formula  space group  system  method  remark  result
InP (110) [F-43m] deposited on BaI₂ (101) [Pnma]  -  -  ML-r²SCAN+rVV10 with HSE06 band edges  -  valence band offset of InP with respect to BaI₂ 1.25 eV
La1 O6 Rh1 Te1  P-31c  V_Rh⁰, Rh-rich conditions  ML-r²SCAN  -  formation energy E_f 4.59 eV
junction between Al₀.₁₂₅Ga₀.₈₇₅P and In₀.₁₂₅Al₀.₃₇₅Ga₀.₅P grown on AlP(001)  -  -  ML-HSE06 + SOC  this method failed a lab check  valence band offset of Al₀.₁₂₅Ga₀.₈₇₅P with respect to In₀.₁₂₅Al₀.₃₇₅Ga₀.₅P 0.11 eV
Br14 Cr1 Fe2 Mg2 Ni1  C2  -  ML-r²SCAN+U+rVV10  -  hole effective mass mh* 5.7 m0
CrGeO3(OH)  P21  interstitial Au  an ML model of the study of a defect (r²SCAN, against HSE06's band edges)  further charges may be stable  E_form (mid-gap Fermi level, growth conditions favoring the defect) 6.35 eV
As1 Ca1 O6 Sb1  P312  -  ML-r²SCAN+rVV10  -  hole effective mass mh* 6.4 m0
Ga9 Li3 P4 Se12  P-1  -  ML-HSE06  -  electronic contribution to the dielectric constant 6.42
amorphous Al₁₄La₁₂.₅Si₁₁.₃O₆₂.₃  -  -  ML-r²SCAN+rVV10  a learned potential made the glass  density (d) 4.17 g/cm³
amorphous Sn43As33Te24 oxide  -  -  ML-r²SCAN+rVV10  a learned potential made the glass  ΔE_form -1.53 eV/atom
GeTe (111) [Fm-3m] deposited on PbF₂ (111) [Fm-3m]  -  -  ML-r²SCAN+rVV10 with HSE06 band edges  -  valence band offset of GeTe with respect to PbF₂ 3.57 eV
junction between Al₀.₈₁₂₅Ga₀.₁₈₇₅As and In₀.₃₁₂₅Al₀.₆₈₇₅As₀.₀₆₂₅P₀.₉₃₇₅ grown on In₀.₀₆₂₅Al₀.₉₃₇₅P(001)  -  -  ML-HSE06 + SOC  this method failed a lab check  valence band offset of Al₀.₈₁₂₅Ga₀.₁₈₇₅As with respect to In₀.₃₁₂₅Al₀.₆₈₇₅As₀.₀₆₂₅P₀.₉₃₇₅ 0.43 eV
InVO4  Cmcm  Al on In's site  ML-r²SCAN with HSE06 band edges  further charges may be stable  (0/-1) defect level above the top of the valence band 4.46 eV
Al2 Ga3 Ge3 Pt10 Si2  I4mm  -  ML-r²SCAN  -  estimated bandgap energy 0.00 eV
Ni₃P (110) [I-4] grown on AlN (10-10) [P6₃mc]  -  -  ML-r²SCAN+rVV10  this method failed a lab check  separation work 2.14 J/m2
Pm-3m Ca3SnO(100) on P3221 SiO2(01-11), fit 2  -  -  ML-r²SCAN+rVV10 with HSE06 band edges  -  valence band offset of Ca₃SnO with respect to SiO₂ 6.48 eV
amorphous germanium-antimony-selenium (8 at.% Ge, 35 at.% Sb and 57 at.% Se)  -  -  an ML model of a learned potential  -  mass per unit volume 4.98 g/cm³
Al35In3Sb2P16N24  C2  interstitial N, in the growth that favours it most  ML-r²SCAN with HSE06 band edges  further charges may be stable  formation energy for EF in the middle of the band gap 3.23 eV
Cs2CdSiSe4  P21  -  ML-HSE06  -  estimated bandgap energy 3.31 eV
amorphous SiO₂/HfO₂ gate stack with 75% Rb–25% Y oxide dipole layer  -  -  ML-r²SCAN  a learned potential made the glass; this method failed a lab check; the HfO2 is largely crystalline  Vth change -1.736 V
C5H7I2NO2  P21/c  -  ML-r²SCAN+rVV10  -  estimated bandgap energy 2.51 eV
ScFe3Co4Se6S8  I4/mcm  -  ML-r²SCAN  -  intraband plasma frequency 1.37 eV
amorphous gallium-germanium-selenium-sulfur (18 at.% Ga, 30 at.% Ge, 46 at.% Se and 6 at.% S)  -  -  ML-r²SCAN+D3  a learned potential made the glass  energy of formation per atom -0.31 eV/atom
ThTe2  P21/m  -  ML-HSE06  -  electronic contribution to the dielectric constant 12.2
AlSi3 on amorphous ZrO2  -  -  ML-r²SCAN  a learned potential made the glass; this method failed a lab check  eWF 3.67 eV